The Fe(Ge) defect in triclinic Ge4SeTe3 (P-1, No. 2) was studied in ML-r²SCAN+rVV10 with HSE06 band edges (remark: further charges may be stable), where its transition level above valence band (0/-1) equals 0.44 eV. Within ML-r²SCAN, amorphous SiO2/HfO2 with a mixed-oxide dipole layer (50% Cs, 50% Gd) (remark: a learned potential made the glass; this method failed a lab check; the HfO2 is largely crystalline) is found to have a threshold shift of -1.185 V.